crystal & space group & case & method & κ$_L$ at 100 nm grain size [W/m-K] \\
\hline
Ca$_2$Fe$_3$CrO$_8$ & R$\bar{3}$m, No. 166 & at T = 300 K & ML-r2SCAN+U & 6 \\
Ag$_2$Zn$_2$Mo$_3$O$_{12}$ & P1, No. 1 & at T = 300 K & ML-r2SCAN meta-GGA & 0.7 \\
NaCdH$_3$ & Pnma, No. 62 & at T = 300 K & ML-r2SCAN meta-GGA & 1.6 \\
Ni5Pb2C3O15 & P21/c & at 300 K & ML-r2SCAN+U & 1.7 \\